Surrogate-model predictions

Task: estimate the ML-r2SCAN+rVV10 result for Ni(001) on SnO2(100) (rutile structure) (remark: this method failed a lab check: a work of adhesion's change between two substrates).
Answer: W_sep 2.2 J/m^2

Task: estimate the ML-r2SCAN+rVV10 result for Cmcm ScGe(111) on Fm-3m YB12(100).
Answer: W_sep 2.8 J/m^2

Q: What does ML-r2SCAN+rVV10 give for the MgO(100)/BP(110) interface?
A: The W_sep is 0.4 J/m^2.

Task: estimate the ML-r2SCAN+rVV10 result for the WC(10-11)/TiAl₃(101) interface.
Answer: W_sep 3.7 J/m^2

Q: What does ML-r2SCAN+rVV10 give for I41md NbAs(101) on P42/mnm CrO2(100)?
A: The W_sep is 1.9 J/m^2.

Task: estimate the ML-r2SCAN+rVV10 result for the KSmS₂(10-14)/Ar(110) interface.
Answer: W_sep 0.1 J/m^2

Q: What does ML-r2SCAN+rVV10 give for I4/mcm W2B(211) on Fm-3m ThP(100)?
A: The W_sep is 3 J/m^2.

Task: estimate the ML-r2SCAN+rVV10 result for the Ag₂BaSnSe₄(001)/hexagonal CdSe(11-20) interface.
Answer: W_sep 0.6 J/m^2

Q: What does ML-r2SCAN+rVV10 give for the YCu₅(10-10)/Ni₂B(101) interface?
A: The W_sep is 3.7 J/m^2.

Task: estimate the ML-r2SCAN+rVV10 result for the SnS₂(0001)/Cu₂HgSiTe₄(103) interface.
Answer: W_sep 0.2 J/m^2

Q: What does ML-r2SCAN+rVV10 give for the ZnSe(100)/LaYO₃(100) interface?
A: The W_sep is 0.9 J/m^2.

Q: What does ML-r2SCAN+rVV10 give for the Co₂AlSi₂(0001)/Mg₃Sb₂(0001) interface (remark: this method failed a lab check: work of separation)?
A: The W_sep is 1.3 J/m^2.

Task: estimate the ML-r2SCAN+rVV10 result for the TmAu(111)/AuSn(10-11) interface.
Answer: W_sep 2.6 J/m^2

Q: What does ML-r2SCAN+rVV10 give for Pm-3m HoHg(110) on Pmc21 AlInN2(100) [wurtzite (11-20)] (remark: this method failed a lab check: work of separation)?
A: The W_sep is 2.4 J/m^2.

Q: What does ML-r2SCAN+rVV10 give for Cu3Au(111) on LiGaO2(100) (β-NaFeO2 structure) (remark: this method failed a lab check: a work of adhesion's change between two substrates)?
A: The W_sep is 1.5 J/m^2.

Task: estimate the ML-r2SCAN+rVV10 result for Imma BaAg2(011) on Pnnm FeP2(001) (remark: this method failed a lab check: work of separation).
Answer: W_sep 1.6 J/m^2

Task: estimate the ML-r2SCAN+rVV10 result for P63/mcm Hf5Si3(10-10) on Ia-3 La2O3(110) (remark: this method failed a lab check: work of separation).
Answer: W_sep 2.2 J/m^2

Q: What does ML-r2SCAN+rVV10 give for the Ti₂AlC(0001)/KNdTe₂(10-11) interface (remark: this method failed a lab check: work of separation)?
A: The W_sep is 1.3 J/m^2.

Task: estimate the ML-r2SCAN+rVV10 result for the Nb₃B₂(100)/CuS(0001) interface.
Answer: W_sep 4 J/m^2

Q: What does ML-r2SCAN+rVV10 give for P63/mmc Sr(0001) on Pnma LaRhO3(110) (remark: this method failed a lab check: work of separation)?
A: The W_sep is 3.1 J/m^2.

Task: estimate the ML-r2SCAN+rVV10 result for the LaZn₅(0001)/PdSb₂(100) interface.
Answer: W_sep 1.8 J/m^2

Task: estimate the ML-r2SCAN+rVV10 result for the SrMoO₄(001)/KCuO₂(010) interface.
Answer: W_sep 0.2 J/m^2

Q: What does ML-r2SCAN+rVV10 give for the Ba₂ZnBi₂(010)/RbI(100) interface?
A: The W_sep is 0.5 J/m^2.

Q: What does ML-r2SCAN+rVV10 give for R-3m RbNdS2(0001) on I4/mcm KInTe2(100)?
A: The W_sep is 0.3 J/m^2.